Estimated by a model fitted to DFT

| compound | space group | system | theory | result |
|---|---|---|---|---|
| β-gallium(III) oxide | - | complex of tantalum on the gallium site and nickel at an interstitial site | ML-estimated HSE06 hybrid DFT | binding energy E$_b$ for Ta$_{\mathrm{Ga}}^{×}$ + Ni$_{\mathrm{i}}^{×}$ → (Ta$_{\mathrm{Ga}}$–Ni$_{\mathrm{i}}$)$^{×}$ (positive if bound) 0.34 eV |
| cubic zinc telluride | - | complex of lanthanum on the zinc site and a zinc vacancy | ML-estimated HSE06 hybrid DFT | binding energy E$_b$ for La$_{\mathrm{Zn}}^{•}$ + V$_{\mathrm{Zn}}$′ → (La$_{\mathrm{Zn}}$–V$_{\mathrm{Zn}}$)$^{×}$ (positive if bound) 0.63 eV |
| wurtzite zinc(II) oxide | - | complex of tin on the zinc site and manganese at an interstitial site | ML-estimated HSE06 hybrid DFT | binding energy E$_b$ for Sn$_{\mathrm{Zn}}^{•}$ + Mn$_{\mathrm{i}}^{×}$ + e⁻ → (Sn$_{\mathrm{Zn}}$–Mn$_{\mathrm{i}}$)$^{×}$ (positive if bound) 0.76 eV |
| rhombohedral LAO | - | complex of hydrogen at an interstitial site and lithium at an interstitial site | ML-estimated HSE06 hybrid DFT | binding energy E$_b$ for E$_F$ at midgap (positive if bound) 0.04 eV |
| silicon-I | - | complex of chromium at an interstitial site and nitrogen at an interstitial site | surrogate HSE06 hybrid DFT | binding energy E$_b$ for Cr$_{\mathrm{i}}^{•}$ + N$_{\mathrm{i}}^{×}$ → (Cr$_{\mathrm{i}}$–N$_{\mathrm{i}}$)$^{•}$ (positive if bound) 1.46 eV |
| beta-silicon nitride | - | complex of magnesium on the silicon site and sodium at an interstitial site | ML-predicted HSE06 hybrid DFT | binding energy E$_b$ for Mg$_{\mathrm{Si}}^{×}$ + Na$_{\mathrm{i}}^{•}$ → (Mg$_{\mathrm{Si}}$–Na$_{\mathrm{i}}$)$^{•}$ (positive if bound) 0.56 eV |
| baddeleyite-type hafnia | - | complex of lutetium on the hafnium site and a hafnium vacancy | ML-HSE06 hybrid DFT | binding energy E$_b$ for Lu$_{\mathrm{Hf}}$′ + V$_{\mathrm{Hf}}$′′′′ → (Lu$_{\mathrm{Hf}}$–V$_{\mathrm{Hf}}$)′′′′′ (positive if bound) -0.67 eV |
| wurtzite BeO | P63mc | Ge on Be's site next to N on O's site | ML-estimated HSE06 hybrid DFT | binding energy E$_b$ for neutral defects (positive if bound) 3.85 eV |
| α-aluminum oxide | - | complex of gallium on the aluminum site and lithium on the aluminum site | ML-estimated HSE06 hybrid DFT | binding energy E$_b$ for neutral defects (positive if bound) 0.09 eV |
| monoclinic ZrO2 | P21/c | Ga on Zr's site next to Mo on Zr's site | surrogate HSE06 hybrid DFT | binding energy E$_b$ for Fermi level at the host's own trapped hole's level (positive if bound) -0.06 eV |
| 4H-SiC | P63mc | P on C's site next to Pd on C's site | surrogate HSE06 hybrid DFT | binding energy E$_b$ for P$_{\mathrm{C}}^{•}$ + Pd$_{\mathrm{C}}^{×}$ → (P$_{\mathrm{C}}$–Pd$_{\mathrm{C}}$)$^{•}$ (positive if bound) 0.08 eV |
| hexagonal gallium(III) nitride | - | complex of oxygen on the nitrogen site and carbon at an interstitial site | ML-predicted HSE06 hybrid DFT | binding energy E$_b$ for O$_{\mathrm{N}}^{•}$ + C$_{\mathrm{i}}^{•}$ → (O$_{\mathrm{N}}$–C$_{\mathrm{i}}$)$^{••}$ (positive if bound) -0.58 eV |
| 2H-molybdenum disulphide | - | complex of chlorine at an interstitial site and manganese at an interstitial site | ML-HSE06 hybrid DFT | binding energy E$_b$ for Cl$_{\mathrm{i}}^{×}$ + Mn$_{\mathrm{i}}^{•}$ → (Cl$_{\mathrm{i}}$–Mn$_{\mathrm{i}}$)$^{•}$ (positive if bound) 0.96 eV |
| zinc-blende SiGe | F-43m | In on Ge's site next to interstitial H, an ordered alloy | ML-HSE06 hybrid DFT | binding energy E$_b$ for In$_{\mathrm{Ge}}$′ + H$_{\mathrm{i}}$′ → (In$_{\mathrm{Ge}}$–H$_{\mathrm{i}}$)′′ (positive if bound) -0.27 eV |
| tetragonal STO | - | complex of lanthanum on the strontium site and phosphorus on the titanium site | surrogate HSE06 hybrid DFT | binding energy E$_b$ for neutral defects (positive if bound) 0.1 eV |
| rutile germania | - | complex of fluorine on the oxygen site and niobium on the germanium site | ML-estimated HSE06 hybrid DFT | binding energy E$_b$ for F$_{\mathrm{O}}^{•}$ + Nb$_{\mathrm{Ge}}^{•}$ → (F$_{\mathrm{O}}$–Nb$_{\mathrm{Ge}}$)$^{••}$ (positive if bound) -0.4 eV |
| Cu2O | Pn-3m | K on Cu's site next to Na on Cu's site | estimated HSE06 hybrid DFT | binding energy E$_b$ for E$_F$ at the CBM (positive if bound) 0.04 eV |
| CaF$_2$ (calcium fluoride) | Fm-3m | complex of hafnium on the calcium site and selenium on the fluorine site | estimated HSE06 hybrid DFT | binding energy E$_b$ for Hf$_{\mathrm{Ca}}^{••}$ + Se$_{\mathrm{F}}^{••}$ → (Hf$_{\mathrm{Ca}}$–Se$_{\mathrm{F}}$)$^{••••}$ (positive if bound) -0.93 eV |
| ordered Hf$_{0.5}$Zr$_{0.5}$O$_2$ | Pc | complex of gallium on the zirconium site and manganese at an interstitial site, chemically ordered alloy | estimated HSE06 hybrid DFT | binding energy E$_b$ for Ga$_{\mathrm{Zr}}^{×}$ + Mn$_{\mathrm{i}}^{••••}$ → (Ga$_{\mathrm{Zr}}$–Mn$_{\mathrm{i}}$)$^{••••}$ (positive if bound) 1.71 eV |
| C (carbon) | Fd-3m | complex of a substitutional gallium atom and oxygen at an interstitial site | surrogate HSE06 hybrid DFT | binding energy E$_b$ for Ga$_{\mathrm{C}}$′ + O$_{\mathrm{i}}$′′ → (Ga$_{\mathrm{C}}$–O$_{\mathrm{i}}$)′′′ (positive if bound) -0.7 eV |
| zincblende zinc(II) selenide | F-43m | complex of chlorine on the selenium site and sodium at an interstitial site | estimated HSE06 hybrid DFT | binding energy E$_b$ for neutral defects (positive if bound) -0.06 eV |
| zinc-blende GaAs | F-43m | Hf on Ga's site next to interstitial Ni | estimated HSE06 hybrid DFT | binding energy E$_b$ for Hf$_{\mathrm{Ga}}^{•}$ + Ni$_{\mathrm{i}}^{×}$ → (Hf$_{\mathrm{Ga}}$–Ni$_{\mathrm{i}}$)$^{•}$ (positive if bound) 0.14 eV |
| hexagonal La2O3 | P-3m1 | W on La's site next to interstitial Ni | estimated HSE06 hybrid DFT | binding energy E$_b$ for neutral defects (positive if bound) 0.89 eV |
| alpha-quartz silicon dioxide | P3$_2$21 | complex of magnesium on the silicon site and phosphorus on the oxygen site | ML-HSE06 hybrid DFT | binding energy E$_b$ for Mg$_{\mathrm{Si}}$′′ + P$_{\mathrm{O}}^{×}$ → (Mg$_{\mathrm{Si}}$–P$_{\mathrm{O}}$)′′ (positive if bound) 0.61 eV |